Calculated results with some random noise added

Formula	Symmetry	System	Theory	Binding energy (positive if they attract) (Mg_Al(-1) + Mg_Al(-1) → Mg_Al–Mg_Al(-2)) [eV]
θ-Al2O3	C2/m	Mg on Al's site next to Mg on Al's site	approximate HSE06	-0.92